Formula; Space group; System; Functional; Remark; Result
Re(0001)/monolayer SnSe contact; -; -; ML-r²SCAN+rVV10; -; unrelaxed work of separation 2.65 J/m²
triclinic Sr4RuN4; P-1, #2; -; ML-r2SCAN meta-GGA; -; bulk modulus 73 GPa
YScZrO5; P1; (201) surface; ML-r2SCAN meta-GGA; -; ionization energy 6.09 eV
hexagonal Ga; P63/mmc, #194; isolated Ba solute atom; ML-r2SCAN meta-GGA; -; heat of solution from its element 1.24 eV
As–Te–Se–S glass (47 at.% As, 24 at.% Te, 16 at.% Se and 13 at.% S); -; -; ML-r²SCAN+rVV10; a learned potential made the glass; formation energy 0.04 eV/atom
C17H12MnBrO4; P-1; -; ML-r²SCAN+rVV10; -; energy of formation -0.19 eV/atom
BaCdGeS4; I222; -; ML-r2SCAN meta-GGA; -; electronic permittivity by r2SCAN 4.82
La2O3(0001) (P-3m1) covered by Rb2S(111) (Fm-3m); -; -; ML-r²SCAN+rVV10; this method failed a lab check; work of separation 0.28 J/m²
tetragonal Ca2RhIr3Sn4; P-4m2, #115; -; ML-r2SCAN meta-GGA; -; predicted band gap 0.00 eV
CdGa2S4; C2/m; neutral S vacancy, S-rich; ML-r²SCAN+rVV10; -; defect formation energy 2.10 eV
Ge2Sb2Te5(0001) (P-3m1)/V2MoO8(010) (Cmm2) stack; -; -; ML-r²SCAN+rVV10 with HSE06 band edges; -; valence offset (film less substrate) 1.84 eV
SiBC glass (atomic ratio Si:B:C = 21:36:43, 2.629 g/cm3); -; -; ML-r2SCAN meta-GGA; a learned potential made the glass; static dielectric constant 13.4